{"formula": "O6PaScTi", "sg": "No. 163", "xc": "ML-r2SCAN", "remark": "without LO-TO splitting", "ω_max(Γ) [cm-1]": 733}
{"formula": "FTeY", "sg": "No. 129", "xc": "ML-r2SCAN", "remark": "without LO-TO splitting", "ω_max(Γ) [cm-1]": 317}